Machine-learning estimates, not calculations

Au (111) (Fm-3m) on Ti3O (10-10) (P-31c) by ML-estimated r²SCAN+rVV10 => work of separation per unit area 3.44 J m⁻²
Ta (110) (Im-3m) on LuPd (111) (Pm-3m) by ML-estimated r²SCAN+rVV10 => work of separation per unit area 3.23 J m⁻²
P63/mmc Zr(10-10) on Im-3m W(100) by ML-estimated r²SCAN+rVV10 => work of separation per unit area 5.54 J m⁻²
PtCoO2 (0001) (R-3m) on Hf5Al3N (10-10) (P63/mcm) by ML-estimated r²SCAN+rVV10 => work of separation per unit area 6.35 J m⁻²
Li (110) on LaScO3 (001) (orthorhombic perovskite structure) by ML-estimated r²SCAN+rVV10 (remark: this method failed a lab check: a work of adhesion's change between two substrates) => interface separation energy 1.14 J m⁻²
Pnna GeAsSe(001) on Fm-3m ScN(100) by ML-estimated r²SCAN+rVV10 => work of separation per unit area 0.46 J m⁻²
ZrSe3 (001) (P21/m) on LaTaO4 (100) (P21/c) by ML-estimated r²SCAN+rVV10 => work of separation per unit area 0.49 J m⁻²
Ni2Ge (101) (Pnma) on MgF2 (101) (P42/mnm) by ML-estimated r²SCAN+rVV10 (remark: this method failed a lab check: work of separation) => work of separation per unit area 0.46 J m⁻²
Te (10-10) (P3121) on CaIn2P2 (0001) (P63/mmc) by ML-estimated r²SCAN+rVV10 => work of separation per unit area 0.98 J m⁻²
VN (100) (Fm-3m) on PrN (100) (Fm-3m) by ML-estimated r²SCAN+rVV10 (remark: this method failed a lab check: work of separation) => work of separation per unit area 1.22 J m⁻²
LaAsTe (101) (Pnma) on SrH2 (011) (Pnma) by ML-estimated r²SCAN+rVV10 => work of separation per unit area 0.95 J m⁻²
F-43m ZnTe(110) on Fm-3m KBr(100) by ML-estimated r²SCAN+rVV10 => work of separation per unit area 0.16 J m⁻²
Ta2C (0001) (P-3m1) on InSe (0001) (P63/mmc) by ML-estimated r²SCAN+rVV10 (remark: this method failed a lab check: work of separation) => work of separation per unit area 1.97 J m⁻²
I-43d Cu15Si4(110) on P-4m2 Ga2AsP(100) [zincblende (110)] by ML-estimated r²SCAN+rVV10 (remark: this method failed a lab check: work of separation) => work of separation per unit area 1.64 J m⁻²
Fm-3m NiSi2(110) on Cmc21 Ge2ON2(100) by ML-estimated r²SCAN+rVV10 (remark: this method failed a lab check: work of separation) => work of separation per unit area 2.47 J m⁻²
Ge3N4 (10-10) (P31c) on SrN6 (011) (Fddd) by ML-estimated r²SCAN+rVV10 => work of separation per unit area 0.92 J m⁻²
P63/mmc Os(10-10) on P4mm BaTiO3(100) by ML-estimated r²SCAN+rVV10 (remark: this method failed a lab check: work of separation) => work of separation per unit area 2.69 J m⁻²
PaN (111) (Fm-3m) on LiCl (100) (Fm-3m) by ML-estimated r²SCAN+rVV10 (remark: this method failed a lab check: work of separation) => work of separation per unit area 0.52 J m⁻²
Hf (0001) on V-terminated V2AlC (0001) (211 MAX structure) by ML-estimated r²SCAN+rVV10 (remark: this method has passed no lab check, and failed one on pairs that react) => interface separation energy 4.46 J m⁻²
LuMg (100) (Pm-3m) on Si3N4 (10-10) (P31c) by ML-estimated r²SCAN+rVV10 (remark: this method failed a lab check: work of separation) => work of separation per unit area 3.34 J m⁻²
TiO2 (101) (I41/amd) on NaLuS2 (0001) (R-3m) by ML-estimated r²SCAN+rVV10 => work of separation per unit area 0.48 J m⁻²
I4/mcm Zr2Ni(211) on Pnma PtSi(101) by ML-estimated r²SCAN+rVV10 => work of separation per unit area 4.01 J m⁻²
W2B (001) (I4/mcm) on SrO2 (001) (I4/mmm) by ML-estimated r²SCAN+rVV10 (remark: this method failed a lab check: work of separation) => work of separation per unit area 5.64 J m⁻²
P63/mmc Ti(0001) on P6/mmm YSi2(10-11) by ML-estimated r²SCAN+rVV10 => work of separation per unit area 3.44 J m⁻²